A fitted model's guesses for real and hypothetical materials

When trigonal SrMg2Sb2(0001) deposited on hexagonal ZnO(11-20) is calculated with ML-r2SCAN+rVV10 with HSE06 band edges, the VBO (SrMg2Sb2 relative to ZnO) is 2.23 eV.